Estimated by a model fitted to DFT

Calculations on a N-for-O substitution paired with an interstitial N atom in baddeleyite-type hafnia with ML-predicted HSE yield a binding energy (positive if they attract) (between neutral defects) of 2.47 eV.

With ML-estimated HSE, we obtain for an As-for-Si substitution paired with a Cr-for-C substitution in 4H-silicon carbide a binding energy (positive if they attract) (As_Si(+1) + Cr_C(+1) → As_Si–Cr_C(+2)) of 0.07 eV.

With estimated HSE, we obtain for a F-for-N substitution paired with a S-for-N substitution in wurtzite gallium(III) nitride in P6₃mc, hexagonal a binding energy (positive if they attract) (Fermi level at the valence band's top) of -0.79 eV.